Estimates, from a fitted model

For each compound: ML-estimated band-gap energy [eV]; ML-estimated thermal conductivity [W/(m K)]; ML-estimated formation enthalpy [eV/atom]; ML-estimated Debye temperature [K]; ML-estimated bulk modulus [GPa]
Cr4SnSe7: 0.76 1.73 -0.66 247 55
Na0.5K0.5I: 5.6 1.21 -1.59 142 13.8
SrHf0.22Ti0.78O3: 3.3 4.70 -3.50 496 163
Rb2Mg3(B4O7)4: 6.9 4.23 -2.78 633 87
As0.95Bi0.05CdInSe: 0.75 3.38 -0.46 202 54
Bi13Se0.75S16.25Br3: 1.2 0.59 -0.41 176 34.1
Ba3HgS4: 2.6 0.97 -1.87 209 45.8
Be0.5Zn0.5S [F-43m]: 4.2 14.2 -1.11 463 91
Rb2CaCr2O8: 2.6 1.73 -2.24 295 36.2
BaNa2Si2S6: 3.8 0.91 -1.39 254 26.7
CaGd4Ti4O15: 3.8 1.80 -3.59 533 191
Ba2La2Cr4S11: 1.2 1.08 -1.65 304 68
SrAgAs3O9 [P212121, no. 19]: 3.4 1.41 -1.67 345 70
K2HfO3 [C2/c]: 5.1 2.32 -2.83 309 57
Li2ZnSn0.95Hf0.05S4: 2.9 3.92 -1.07 306 41.9
CdFe1.94W0.06O4: 1.9 5.6 -1.62 436 161
Mg0.38Zn0.62O: 4.1 17.8 -2.29 484 130
Sr2GaSbO6: 4.0 4.33 -2.61 515 172
Sr2InSbSe6: 1.7 0.54 -1.15 201 40.9
Sn0.99Mn0.01O2 [P42/mnm, no. 136]: 3.7 83 -2.00 556 213
Sb1.4Ir0.6O3: 1.6 3.72 -1.25 245 55
Ni6CN3F7: 3.8 3.96 -1.32 434 105
Sr8HfMg2Ir2O16: 1.0 2.07 -2.79 392 126
As1.9P0.1O3: 4.0 1.77 -1.41 253 20.5